# ML estimates for known or invented materials

When RbLiZrCl6 (space group P-31c) is calculated with ML-r2SCAN+rVV10, the conduction-band effective mass is 15 mₑ.

When BaTe4Bi (space group C2/m) is calculated with ML-r2SCAN+rVV10, the formation energy from the elements is -0.7 eV/atom.

We ran ML-HSE06 + SOC on the GaN/Zn0.625Mg0.375O heterojunction, pseudomorphic on Mg0.25Zn0.75O(0001) (remark: this method failed a lab check) and found that its VBM of GaN relative to Mg0.375Zn0.625O is 0.3 eV.

When the (102) facet of Ti2O3 (titanium sesquioxide) (space group Fddd) is calculated with ML-RPBE, the Ead of O using RPBE is -1.5 eV.